Properties predicted by machine learning for known or invented materials (not simulated directly)

ML-DFT-r2SCAN gives monoclinic Ge₄Mn₇Si₄ [P2/m] an elastic constant C44 of 76.9 GPa.
ML-DFT-r2SCAN predicts that cubic In₂LiRh [Fm3̄m] has an elastic constant C44 of 73.0 GPa.
ML-DFT-r2SCAN predicts that TaCoPd6 [P4/mmm] has an elastic constant C44 of 109.7 GPa.
ML-DFT-r2SCAN predicts that orthorhombic C₂CoTi₄ [Cmcm] has an elastic constant C44 of 110.4 GPa.
ML-DFT-r2SCAN gives hexagonal Al₅SbTi₅ [P6̄m2] an elastic constant C44 of 75.3 GPa.
ML-DFT-r2SCAN predicts that rhombohedral Al₃CuZr₂ [R3̄m] has an elastic constant C44 of 90.8 GPa.
ML-DFT-r2SCAN predicts that orthorhombic In₃RuZn₂ [Cmmm] has an elastic constant C44 of 43.1 GPa.
ML-DFT-r2SCAN predicts that tetragonal HfLaSn₆ [P4/mmm] has an elastic constant C44 of 29.7 GPa.
ML-DFT-r2SCAN gives orthorhombic Ge₈Mn₁₁ [Pnma] an elastic constant C44 of 58.2 GPa.
ML-DFT-r2SCAN predicts that monoclinic La₁₁ScSr [C2/m] has an elastic constant C44 of 17.9 GPa.
ML-DFT-r2SCAN predicts that triclinic O₆Pb₃Rb₂ [P1] has an elastic constant C44 of 21.6 GPa.
ML-DFT-r2SCAN predicts that orthorhombic PtRhScY [Amm2] has an elastic constant C44 of 37.9 GPa.
ML-r2SCAN+U gives Ca3MgNi4Pt4S16 [P-6m2] an elastic constant C44 of 18.9 GPa.
ML-DFT-r2SCAN gives tetragonal CuGaPd₆ [P4/mmm] an elastic constant C44 of 69.6 GPa.
ML-DFT-r2SCAN gives orthorhombic Al₁₂Fe₉IrNi₂ [Imm2] an elastic constant C44 of 98.5 GPa.
ML-DFT-r2SCAN gives AgAu3Sc4O8 [P2/m] an elastic constant C44 of 18.0 GPa.